{"formula": "Y3Ni2B2N3", "sg": "I4/mmm", "case": "(001) surface", "xc": "ML-RPBE", "RPBE-calculated oxygen adsorption energy ΔE_O* [eV]": -0.42}
{"formula": "(001) W2Ta3B12 surface", "sg": "Immm", "xc": "ML-RPBE", "RPBE-calculated hydrogen adsorption energy ΔE_H* [eV]": -0.44}